Crystal & Symmetry & System & Functional & Remark & Result \\
\hline
Ta2WS6 & Cm & - & ML-r2SCAN & - & shear modulus 29 GPa \\
Al$_4$SiTe$_4$ & P6$_3$mc & at 300 K & ML-r2SCAN & - & lattice thermal conductivity κ$_l$ in the absence of isotopic disorder 12 W/m·K \\
TlMnIO$_6$ & P312 & - & ML-HSE06 & - & ε$_∞$ 4.4 \\
Co & Fm-3m & Co migration by the vacancy mechanism, path: the easiest & ML-r2SCAN on a learned potential's paths & - & migration energy barrier 1.1 eV \\
Li$_2$MgZr$_4$CuAg$_6$ & P-6m2 & - & ML-r2SCAN & - & bulk modulus B$_0$ 92 GPa \\
LaCrO3 & #62 & (010) surface plane & ML-r2SCAN+rVV10 & - & E$_{surf}$ 1.9 J m-2 \\
KSVO$_4$ & Imma & - & ML-r2SCAN and HSE06 & - & ε$_s$ 9 \\
In$_{0.8125}$Ga$_{0.1875}$As$_{0.625}$P$_{0.375}$/GaAs$_{0.3125}$Sb$_{0.6875}$ heterostructure, (001) orientation, at the in-plane lattice constant of In$_{0.375}$Al$_{0.625}$As & - & - & ML-HSE06 + spin-orbit coupling & this method failed a lab check & VBO (In$_{0.8125}$Ga$_{0.1875}$As$_{0.625}$P$_{0.375}$ − GaAs$_{0.3125}$Sb$_{0.6875}$) -0.7 eV \\
Si$_{0.15625}$Ge$_{0.8125}$Sn$_{0.03125}$/Si$_{0.375}$Ge$_{0.625}$ heterostructure, (110) orientation, at the in-plane lattice constant of Si & - & - & ML-HSE06 + spin-orbit coupling & this method failed a lab check & VBO (Si$_{0.15625}$Ge$_{0.8125}$Sn$_{0.03125}$ − Si$_{0.375}$Ge$_{0.625}$) 0.3 eV \\
Te$_3$V(PO$_4$)$_6$ & P1 & - & ML-r2SCAN+U & - & bulk modulus B$_0$ 41 GPa \\
Na$_2$SrTa$_2$O$_7$ & I4/mmm & - & ML-HSE06 & - & estimated energy band gap 3.6 eV \\
CaCu$_2$TiO$_4$ & P4/mmm & - & ML-HSE06 & - & estimated energy band gap 2.1 eV \\
a-(SiO$_2$)$_{0.639}$(Al$_2$O$_3$)$_{0.19}$(Ta$_2$O$_5$)$_{0.17}$ & - & - & ML-r2SCAN & a learned potential made the glass & formation energy -3.0 eV/atom \\
Sr$_2$BeSiP$_7$Au & P2$_1$ & - & ML-r2SCAN & - & isotropic average of the lattice thermal conductivity tensor at 300 K without isotopic disorder (phonon Boltzmann equation, r2SCAN meta-GGA) 1.9 W/m·K \\
La$_2$In$_{10}$GaSn$_5$Au$_4$ & I-4m2 & - & ML-r2SCAN & - & ω$_p$ 3.2 eV \\
Fm-3m Pt(111) on top of Pbcn MgNb$_2$O$_6$(100) & - & - & ML-r2SCAN+rVV10 with HSE06 band edges & this method failed a lab check & E$_c$ − E$_F$ at the interface 2.8 eV \\
Sr/AlGaN$_2$(0001) Schottky junction & - & - & ML-r2SCAN with HSE06 band edges & this method failed a lab check & E$_c$ − E$_F$ at the interface 0.7 eV \\
a-(SiO$_2$)$_{0.55}$(SnO$_2$)$_{0.45}$ & - & - & ML-r2SCAN with HSE06's shift & a learned potential made the glass; this method failed a lab check & estimated E$_g$ (Tauc) 3.7 eV \\
Cu$_2$SO$_4$ & Fddd & - & ML-r2SCAN & - & electronic contribution to the dielectric constant from r2SCAN 3.8 \\
La$_5$O$_7$ & C2/m & (311)-oriented surface & ML-r2SCAN & - & WF 2.2 eV \\
F-43m GaAs(110)/Fm-3m PbTe(100) heterointerface & - & - & ML-r2SCAN+rVV10 with HSE06 band edges & - & VBO (GaAs − PbTe) 0.1 eV \\
Im-3m K(100)/R32 Ni$_3$S$_2$(10-11) junction & - & - & ML-r2SCAN+rVV10 & this method failed a lab check & work of separation W$_{sep}$ 1.1 J m-2 \\
Ba$_{16}$O$_{15}$S & Im-3m & - & ML-HSE06 & - & estimated energy band gap 3.2 eV \\
Ca$_2$Mn$_3$Sn$_3$O$_{12}$ & P2$_1$/c & at 300 K & ML-r2SCAN+U & - & lattice thermal conductivity κ$_l$ in the absence of isotopic disorder 3.0 W/m·K \\